Ga9 Mg2 Pd1 Ti3 (space group P3, #143) by ML-r2SCAN → heat of formation -0.38 eV atom⁻¹
Mg2SnSiAs4 (space group I-4) by ML-r2SCAN → static εr 11.5
1L-PtSe2 in contact with Ag(100) by ML-r2SCAN+rVV10 with HSE06 band edges (remark: this method failed a lab check) → ΦBn 0.75 eV
N1 Sc3 Sn1 (space group Cmmm, #65), (132) surface by ML-r2SCAN → work function Φ 3.16 eV
Si0.83Al0.11Sr0.06O0.58N0.87 glass by ML-r2SCAN+rVV10 (remark: a learned potential made the glass) → Young modulus 169 GPa
Zr2Si on BP(110) by ML-r2SCAN → interfacial energy σ 0.98 J/m²
(In2O3)0.561(CaO)0.211(BaO)0.163(Ta2O5)0.065 glass by ML-r2SCAN+rVV10 (remark: a learned potential made the glass) → Young modulus 89 GPa
C4 Ta2 Th1 Zr1 (space group R3m, #160), (11-20) surface by an ML model of the study of adsorption in HSE06 (starting from r2SCAN's structures) → nitrogen adsorption energy calculated with the HSE06 hybrid functional -1.50 eV